Compound; Symmetry; Theory; Interband ε2 (0.75 eV)
Zr6NbPt5; Cm; ML-r²SCAN; 57
Ba2SrAg; Cmcm; ML-r²SCAN; 36.2